Estimated by a model fitted to DFT

| Formula | Space group | System | Method | Remark | Result |
|---|---|---|---|---|---|
| zinc monosulfide | F-43m | migration of the rhenium interstitial, zinc-blende, +1 charge state | ML-predicted HSE | - | migration barrier 1.29 eV |
| ZrO2 | P21/c | Cl migration by the vacancy mechanism, monoclinic, on O's site, paired with a vacancy of O, charge -1 | ML-estimated r²SCAN | - | migration barrier 2.93 eV |
| diamond cubic Si | Fd-3m | Pt on Si's site next to interstitial Cl | surrogate HSE | - | binding energy (positive if they attract) (Pt_Si(-1) + Cl_i(+1) → Pt_Si–Cl_i(0)) 1.23 eV |
| α-quartz germanium(IV) oxide | - | N_i-S_O pair | ML-estimated HSE | - | binding energy (positive if they attract) (S_O(0) + N_i(-2) → S_O–N_i(-2)) 0.59 eV |
| 2H-aluminium nitride | - | Mg_Al-Lu_Al pair | ML-predicted HSE | - | binding energy (positive if they attract) (Fermi level at the conduction band's bottom) -0.01 eV |
| zirconium(IV) silicate | I4_1/amd | Ge_Zr-Ca_Zr pair | ML-estimated HSE | - | binding energy (positive if they attract) (between neutral defects) 0.53 eV |
| 4H-carborundum | - | Be_i-P_C pair | estimated HSE | - | binding energy (positive if they attract) (Fermi level at the conduction band's bottom) 0.34 eV |
| HfO2 | Pca21 | Cd on Hf's site next to W on Hf's site | ML-predicted HSE | shallow levels aren't counted | transition level below conduction band (-3/-5) 0.66 eV |
| gallium(III) antimonide | F-43m | migration of the hafnium interstitial, zinc-blende, neutral | surrogate HSE | - | migration barrier 1.58 eV |
| wurtzite zinc monoxide | P6_3mc | Se_O-Mg_Zn pair | ML-HSE | shallow levels aren't counted | transition level above valence band (+1/0) 0.29 eV |
| beta-Si3N4 | P63/m | P on N's site next to a vacancy of Si | estimated HSE | shallow levels aren't counted | transition level below conduction band (-3/-4) 1.53 eV |
| MoS2 | P63/mmc | P migration by the interstitial mechanism, bulk 2H, charge -1 | estimated r²SCAN | - | migration barrier 0.99 eV |
| SnO2 | P42/mnm | Cr migration by the interstitial mechanism, rutile, charge +2 | ML-r²SCAN | - | migration barrier 0.87 eV |
| h-boron nitride | - | O_i-P_N pair | surrogate HSE | - | binding energy (positive if they attract) (P_N(0) + O_i(-1) → P_N–O_i(-1)) 2.04 eV |
| ordered Hf0.5Zr0.5O2 | Pc | W_Hf-Cd_Zr pair, an ordered alloy | ML-predicted HSE | - | binding energy (positive if they attract) (Cd_Zr(-2) + W_Hf(+2) → Cd_Zr–W_Hf(0)) 1.01 eV |
| rhombohedral LaAlO3 | R-3c | Sc on Al's site next to interstitial Cl | estimated HSE | - | binding energy (positive if they attract) (Sc_Al(0) + Cl_i(+2) → Sc_Al–Cl_i(+2)) 0.39 eV |